Estimates, from a fitted model

Yes — the room-temperature ML-estimated zero-frequency dielectric constant of AgF2Tl is 24.

Yes — the room-temperature ML-estimated zero-frequency dielectric constant of BeF3Li is 6.8.

Yes — the room-temperature ML-estimated zero-frequency dielectric constant of Ba5O15Sb2Ta2 is 19.

Yes — the room-temperature ML-estimated zero-frequency dielectric constant of LiO6RbSb2 is 7.1.

Yes — the room-temperature ML-estimated zero-frequency dielectric constant of P-3m1 Ba5O15P3Ta is 12.

Yes — the room-temperature ML-estimated zero-frequency dielectric constant of Bi2CaO16Se4 is 14.